Estimates from a network trained on simulations (not calculations).

ML-DFT-r2SCAN predicts that AlBe10Br3F20 (space group Pc, monoclinic) has a predicted bandgap of 5.1 eV.
ML-DFT-r2SCAN gives FeMn4S4 (space group I-42m, tetragonal) a bulk modulus B0 of 42 GPa.
ML-DFT-r2SCAN predicts that the (010) surface plane of Co2ULiB8 (space group Pmc21, orthorhombic) has a work function φ of 4.0 eV.
ML-HSE06+SOC gives GaAs0.125P0.875/Al0.625Ga0.375As0.0625P0.9375 on Al0.6875Ga0.3125P(001) (remark: this method failed a lab check) a valence band offset (GaAs0.125P0.875 relative to Al0.625Ga0.375As0.0625P0.9375) of 0.4 eV.